Predictions of a model fitted to DFT for materials that may not exist (not first-principles results)

1. amorphous Al55S45: ML-r²SCAN+rVV10 (remark: a learned potential made the glass) mass per unit volume 2.52 g/cm³